A fitted model's guesses for real and hypothetical materials (not simulated directly)

Hf2Ta2As3 (space group P6/mmm)
functional: ML-r²SCAN, quasi-harmonic to first order
mean linear thermal expansion at 300 K by r2SCAN: 8.6 10⁻⁶/K

cubic Dy3Y6Te8Se4 (space group I-43d, no. 220)
functional: ML-r²SCAN, quasi-harmonic to first order
mean linear thermal expansion at 300 K by r2SCAN: 16.2 10⁻⁶/K

monoclinic Na2Ca3In2S7 (space group C2/c, no. 15)
functional: ML-DFT-r2SCAN
mean linear thermal expansion at 300 K: 17.0 ppm/K

orthorhombic YGaO3 (space group Pnma, no. 62)
functional: ML-DFT-r2SCAN
mean linear thermal expansion at 300 K: 7.9 ppm/K